Surrogate-model predictions

compound & functional & remark & work of separation W_sep [J m⁻²] \\
\hline
Pm-3m Ni3Ge(111) on Pm-3m HfIr3(111) & surrogate r2SCAN+rVV10 & - & 4.36 \\
Fm-3m PtIn2(110) on Fd-3m La2Zr2O7(110) & surrogate r2SCAN+rVV10 & this method failed a lab check: work of separation & 0.61 \\
P63/mcm Hf5Ge3(10-10) deposited on Fm-3m Yb(110) & surrogate r2SCAN+rVV10 & - & 2.02 \\
Pm-3m KTaO3(110) deposited on Pnnm RuAs2(001) & surrogate r2SCAN+rVV10 & - & 1.06 \\
Fm-3m Ca(100) on I4/mmm SrO2(001) & surrogate r2SCAN+rVV10 & this method failed a lab check: work of separation & 5.99 \\
P-3m1 Ta2C(10-10) deposited on P42/mnm IrO2(110) & surrogate r2SCAN+rVV10 & - & 5.81 \\
R-3m SrSn2As2(0001) deposited on Pm-3m ScRh3(111) & surrogate r2SCAN+rVV10 & - & 1.95 \\
Fd-3m LaPt2(100) deposited on Pm-3m PrCd(110) & surrogate r2SCAN+rVV10 & - & 2.47 \\
P41212 TeO2(110) deposited on R-3m RbNdSe2(0001) & surrogate r2SCAN+rVV10 & - & 0.8 \\
CuPd(110) on MoSi-ended Mo3Si(001) (A15 structure) & surrogate r2SCAN+rVV10 & this method has passed no lab check, and failed one on pairs that react & 3.92 \\
C2/m ZnV2O6(201) on Fm-3m PbTe(100) & surrogate r2SCAN+rVV10 & - & 0.42 \\
Pm-3m BaNbO3(111) deposited on Im-3m Na(111) & surrogate r2SCAN+rVV10 & - & 1.08 \\
I4/mcm TiSb2(110) on R-3c GaF3(0001) & surrogate r2SCAN+rVV10 & this method failed a lab check: work of separation & 1.28 \\
Fm-3m Rh2P(111) deposited on P63/mmc Sr(10-11) & surrogate r2SCAN+rVV10 & - & 2.14 \\
Fm-3m LaBi(100) deposited on Fm-3m ThO2(111) & surrogate r2SCAN+rVV10 & this method failed a lab check: work of separation & 0.75 \\
P63/m Nb3S4(11-20) deposited on Pnma IrGe(001) & surrogate r2SCAN+rVV10 & - & 1.45 \\